- Ca3TlW3SeO16 (P-1), Ca migration by the vacancy mechanism, charge: 2, path: the easiest: ML-r2SCAN on a learned potential's paths activation barrier for hopping 1.68 eV
- Ac3Bi2Te (Immm): ML-DFT-r2SCAN (remark: without LO-TO splitting) highest optical phonon frequency at Γ 115 cm^-1
- amorphous La54Si25Ti21 oxide: an ML model of a learned potential ρ_mass 5.06 g cm⁻³
- In2O6W (P321): ML-DFT-r2SCAN me* 1.08 mₑ
- amorphous Al0.9Si0.1N1.03/3C-SiC insulator-semiconductor interface: ML-r2SCAN with hybrid band edges (remark: a learned potential made the glass; this method failed a lab check) conduction band discontinuity (insulator relative to the semiconductor) 1.78 eV
- amorphous Si70Ni23Al7 oxide: ML-r2SCAN with HSE06's shift (remark: a learned potential made the glass; this method failed a lab check) predicted optical band gap (Tauc) 5.31 eV
- BaMgO7P2 (Pmn21): ML-DFT-r2SCAN me* 0.51 mₑ
- amorphous In17Se80S3: ML-r2SCAN+rVV10 (remark: a learned potential made the glass) modulus of elasticity 19.2 GPa
- Bi2TeO6 (P21/c): ML-DFT-r2SCAN static εr 13.7
- amorphous Zn0.8Hf0.2O1.2/InGaAs2 insulator-semiconductor interface: ML-r2SCAN with hybrid band edges (remark: a learned potential made the glass; this method failed a lab check) conduction band discontinuity (insulator relative to the semiconductor) 0.93 eV
- Tl2SiS4 (P-1): ML-r2SCAN+rVV10 me* 0.73 mₑ
- LaMg3(110) [Fm-3m] contact to SiO2(01-11) [P3221]: ML-r2SCAN+rVV10 with HSE06 band edges (remark: this method failed a lab check) Ec − EF at the interface 2.35 eV
- CrKO6Os3 (R-3c): ML-DFT-r2SCAN (remark: without LO-TO splitting) highest optical phonon frequency at Γ 717 cm^-1
- Co3Cu2Ni3Rh2Ta5 (Pnma): ML-r2SCAN, quasi-harmonic to first order average linear CTE at 300 K (r2SCAN) 8.4 ×10⁻⁶ K⁻¹
- RhSb deposited on AlGaN2(000-1): ML-r2SCAN with HSE06 band edges (remark: this method failed a lab check) Ec − EF at the interface 2.59 eV
- F5FrOSb (P-1), (001) slab: ML-r2SCAN+rVV10 ionization potential 7.61 eV